formula	symmetry	case	method	remark	result
CrMo₂O₁₅W₂	P1̄	(001) surface	ML-r²SCAN+rVV10	-	E_vac − E_VBM 8.54 eV
S₃Te	P3₁21	(0001) surface	ML-r²SCAN+rVV10	-	specific surface energy 0.15 J/m^2
ordered ZnSe₀.₇₅S₀.₂₅	P4̄3m	lithium incorporated on the zinc sublattice (Li_Zn)	ML-HSE06	further charges may be stable	charge-state transition level (−/0) referenced to the VBM 0.10 eV
KLu2CuSe4	Cmcm	Cu vacancy, in the growth that favours it most	ML-r²SCAN+rVV10 with HSE06 band edges	further charges may be stable	formation energy with the Fermi level at midgap -0.24 eV
K-terminated KMgF₃ (001)/Zn (0001) interface	-	-	ML-r²SCAN+rVV10	this method failed a lab check	interfacial cleavage energy 0.28 J/m^2
Hf₃Ge₂/AlGaSb₂ (110) interface	-	-	ML-r²SCAN	-	interfacial energy γ 0.88 J/m^2
H₄O₄Si₃	I4̄2d	neutral silicon vacancy (V_Si), at the Si-rich extreme	ML-r²SCAN	-	E_f 7.87 eV
Sn₄V	P4/mcc	(110) surface	ML-RPBE	-	RPBE adsorption energy of H 0.09 eV
interface of ZnS₁₋ₓTeₓ (x = 0.375) with ZnS₁₋ₓTeₓ (x = 0.4375) grown on GaAs(001)	-	-	ML-HSE06 + spin-orbit coupling	this method failed a lab check	conduction-band edge of ZnS₀.₅₆₂₅Te₀.₄₃₇₅ above that of ZnS₀.₆₂₅Te₀.₃₇₅ 0.14 eV
a-CuNbSi (atomic ratio Cu:Nb:Si = 72:9:19)	-	-	ML-r²SCAN	a learned potential made the glass; the modulus is about 15% above a fully relaxed glass's	E 111 GPa
sodium in gold at 800 K	-	-	ML-r²SCAN	-	Gibbs energy of GB segregation -0.22 eV
interface of Si₁₋ₓGeₓ (x = 0.1875) with Hg₀.₁₈₇₅Zn₀.₁₈₇₅Mg₀.₆₂₅S grown on Ge(110)	-	-	ML-HSE06 + spin-orbit coupling	this method failed a lab check	valence-band edge of Si₀.₈₁₂₅Ge₀.₁₈₇₅ above that of Hg₀.₁₈₇₅Zn₀.₁₈₇₅Mg₀.₆₂₅S 1.87 eV
RbLaO₂ (101̄4)/Ag₂BaGeS₄ (110) interface	-	-	ML-r²SCAN+rVV10	this method failed a lab check	work of separation (WoS) 0.67 J/m^2
Na9CoGe6O18	R3c	-	ML-HSE06	-	estimated energy gap 4.20 eV
melt-quenched amorphous InN (atomic ratio In:N = 73:27, density 2.700 g/cm³)	-	-	ML-r²SCAN+rVV10	a learned potential made the glass	formation energy per atom (E_form) 0.05 eV atom⁻¹
KGa3Ge9N18	P1	(110) surface	ML-r²SCAN	-	specific surface energy 1.34 J/m^2